rhombohedral BeCs4P2 in No. 166 by ML-r²SCAN+rVV10 -> effective mass (holes) 2.03 mₑ
orthorhombic AgSe2O5 in No. 60 by ML-DFT (r2SCAN) -> effective mass (holes) 2.20 mₑ
C13H11NS2 in P-1 by ML-r²SCAN+rVV10 -> effective mass (holes) 6.5 mₑ
La2ScCrSe6 in P21/c by ML-DFT (r2SCAN) -> effective mass (holes) 0.57 mₑ
tetragonal AlMg2AgS4 in No. 121, carriers: holes by ML-HSE06 with spin-orbit coupling where it matters, averaged at 300 K, over all directions -> ⟨m_h*⟩ (HSE06) 2.52 mₑ
monoclinic Ag2K3CsSb2 in No. 6 by ML-r²SCAN+rVV10 -> effective mass (holes) 2.78 mₑ
tetragonal Bi5Ca8I in No. 82 by ML-r²SCAN+rVV10 -> effective mass (holes) 0.43 mₑ
orthorhombic Pb3MoO6 in No. 23 by ML-DFT (r2SCAN) -> effective mass (holes) 2.06 mₑ
orthorhombic GaScHgS4 in No. 62 by ML-DFT (r2SCAN) -> effective mass (holes) 0.97 mₑ
trigonal AgRbGeF6 in No. 149 by ML-DFT (r2SCAN) -> effective mass (holes) 46 mₑ
Sr4Ca2SnO9 in P-1 by ML-DFT (r2SCAN) -> effective mass (holes) 4.7 mₑ
rhombohedral AcP3Se3 in No. 166 by ML-r²SCAN+rVV10 -> effective mass (holes) 1.00 mₑ